Estimated by a model fitted to DFT

With estimated HSE06, we obtain for the nearest-neighbour pair of a vacant Si site and one Li atom in an interstitial position in zinc-blende SiGe (an ordered alloy) (remark: shallow levels aren't counted) a transition level above valence band (+1/0) of 0.02 eV.
Calculations on a vacancy of O next to interstitial Fe in alpha-quartz SiO2 [P3221] with ML-estimated HSE06 (remark: shallow levels aren't counted) yield a transition level below conduction band (+4/+3) of 7.46 eV.
With ML-HSE06, we obtain for the first-neighbour pair formed by one Ta atom in place of a host In atom and the Fe-on-Ga substitution in InGaZnO4 [P2/m] (an ordered alloy) a neutral-state association energy of 1.01 eV.
Calculations on Pd interstitial [+2] in ZrSiO4 [I41/amd] (zircon-type) with surrogate HSE06 yield a rate-limiting migration barrier of 0.84 eV.